Properties predicted by machine learning for real and hypothetical materials (not simulated directly).

monoclinic SnK₃CsGe₈ (P2₁), B_Ge, under the most favorable growth conditions for the defect by ML-r2SCAN with HSE06 band edges (remark: further charges may be stable) -> defect formation energy E^f for a mid-gap Fermi level 2.05 eV
BiCu2AsS4 (Pmn21), F on S's site, in the growth that favours it most by ML-r2SCAN+rVV10 with HSE06 band edges (remark: further charges may be stable) -> defect formation energy E^f for a mid-gap Fermi level 1.06 eV